Estimated by a model fitted to DFT

{"formula": "bixbyite indium oxide", "case": "Ca–Ge defect pair (Ca_{In}–Ge_{In})", "xc": "ML-HSE06", "complex binding energy (Fermi level at the host's own trapped hole's level, positive if bound) [eV]": 0.17}
{"formula": "ordered Hf0.5Zr0.5O2", "sg": "#7", "case": "As–vacancy defect pair (As_{Hf}–V_{Hf}), an ordered alloy", "xc": "surrogate HSE06", "complex binding energy ((As_{Hf}-V_{Hf})^{×} formed from As_{Hf}^{•} + V_{Hf}′, positive if bound) [eV]": 0.76}